Approximate values from a learned model for real and hypothetical materials

ML-r2SCAN+rVV10 gives Pm-3m VIr3(100) on Pnma CuSbS2(001) (remark: this method failed a lab check) an interfacial work of separation of 2.92 J/m^2.

ML-r2SCAN+rVV10 gives magnesium silicide (110) (Fm-3m) grown on Cr5B3(112) (I4/mcm) (remark: this method failed a lab check) an interfacial work of separation of 3.27 J/m^2.